Crystal; Space group; Case; Theory; Remark; Result
NTi2; P-3m1; -; ML-DFT (r2SCAN); -; free-carrier plasma frequency 3.63 eV
Bi2Ca4K5S6U; I41/acd; vacant Ca site (Va_Ca); ML-hybrid DFT (HSE06); further charges may be stable; ε(0/-) − Ev 0.21 eV
AsGeO5Rb; Cmce; (010) slab; ML-DFT (r2SCAN); -; surface energy σ 0.23 J m-2
ThH2-structured Pt2Si(112) with a TiAl(101) overlayer; -; -; ML-r2SCAN+rVV10; this method failed a lab check; ideal work of separation (W_sep) 3.74 J m-2
Cs2GaMo4O16Y; P-1; -; ML-DFT (r2SCAN); -; formation energy from the elements -2.41 eV atom⁻¹
Ba2O4Pb; Fd-3m; (311) slab; ML-DFT (r2SCAN); -; ionization energy 3.93 eV
AgGd2Si3; Fddd; -; ML-DFT (r2SCAN); -; estimated electronic band gap 0.00 eV
Fe3Si/c-BN(110) Schottky contact; -; -; ML-DFT (r2SCAN); -; specific interfacial energy 4.45 J m-2
CuCrTiO4; P31m; at 300 K; ML-r2SCAN+U; -; isotopically pure κph 5.7 W/m·K
KCu2NbSe4; Ama2; Zr on Nb's site; ML-hybrid DFT (HSE06); further charges may be stable; ε(0/-) − Ev 0.30 eV
Ga3NS3; Pnma; (001) slab, from the bulk band edges; ML-hybrid DFT (HSE06); -; ionization energy 7.21 eV
Ba5N16Ti8Zn3; P-31c; -; ML-DFT (r2SCAN); -; hole effective mass 1.18 m₀